Output of a DFT surrogate for real and hypothetical materials (not simulated directly).

Calculations on Zn2Co4RePt2 (Pnma, no. 62) with ML-r2SCAN meta-GGA yield an interband imaginary permittivity ε″ at 1 eV of 53.3.

With ML-r2SCAN meta-GGA, we obtain for ordered Zr0.2Ti0.8Ni (P4/mmm, no. 123) an interband imaginary permittivity ε″ at 1 eV of 32.1.

With ML-r2SCAN meta-GGA, we obtain for Cu3Ga (Pmmn, no. 59) an interband imaginary permittivity ε″ at 1 eV of 17.2.

With ML-r2SCAN meta-GGA, we obtain for Ca4TbGdNi4 (Cmmm) an interband imaginary permittivity ε″ at 1 eV of 30.6.

With ML-r2SCAN meta-GGA, we obtain for ZrSc3Ga8Rh (P-43m, no. 215) an interband imaginary permittivity ε″ at 1 eV of 32.9.

With ML-r2SCAN meta-GGA, we obtain for Pd2TaIr5B2 (P4/mbm, no. 127) an interband imaginary permittivity ε″ at 1 eV of 36.7.

With ML-r2SCAN meta-GGA, we obtain for ZrOs2 (Fd-3m, no. 227) an interband imaginary permittivity ε″ at 1 eV of 55.3.

With ML-r2SCAN meta-GGA, we obtain for VNiAl (P-62m, no. 189) an interband imaginary permittivity ε″ at 1 eV of 39.1.